{"compound": "Pbcm TlF (100) deposited on Pna2_1 BeSiN2 (100)", "method": "ML-r2SCAN+rVV10", "remark": "this method failed a lab check", "work of separation [J/m2]": 0.7}